# A fitted model's guesses for real and hypothetical materials

[an ML model of a learned potential] amorphous Se-Ge-Sb (28 at.% Ge and 5 at.% Sb, balance Se): density = 4.08 g/cm³
[an ML model of a learned potential] amorphous S-Mg-Te (12 at.% Mg and 3 at.% Te, balance S): density = 2.21 g/cm³
[an ML model of a learned potential] amorphous Te-Se-Sb-Si (18 at.% Se, 15 at.% Sb and 12 at.% Si, balance Te): density = 5.04 g/cm³
[an ML model of a learned potential] amorphous (Al0.68Sc0.27La0.05)2O3: density = 3.45 g/cm³
[an ML model of a learned potential] amorphous Ge-S-As (14 at.% S and 12 at.% As, balance Ge): density = 4.61 g/cm³
[an ML model of a learned potential] amorphous Ta38Sb33Y29 oxynitride with 29% N: density = 6.09 g/cm³
[an ML model of a learned potential] amorphous Si23.7Ta10.1Al2.2O40.3N23.7: density = 4.28 g/cm³
[an ML model of a learned potential] amorphous Si20.1Mg13.3La6.8O52N7.8: density = 3.51 g/cm³
[an ML model of a learned potential] amorphous silicon strontium magnesium oxide (Si0.58Sr0.21Mg0.21O1.58): density = 2.95 g/cm³
[an ML model of a learned potential] amorphous Ta80Bi20 oxynitride with 14% N: density = 6.09 g/cm³
[an ML model of a learned potential] amorphous As58Sr42 oxynitride with 17% N: density = 4.24 g/cm³
[an ML model of a learned potential] amorphous Sb17Ga30Ge12Te21Se20: density = 5.16 g/cm³